Surrogate-model predictions

ML-predicted r2SCAN+rVV10 predicts that orthorhombic RbO(011)/rhombohedral CaMgC2O6(10-11) has an ideal work of separation of 0.64 J m⁻².

ML-predicted r2SCAN+rVV10 predicts that rhombohedral HgIn(11-20)/hexagonal KSnAs(10-10) (remark: this method failed a lab check: work of separation) has an ideal work of separation of 0.8 J m⁻².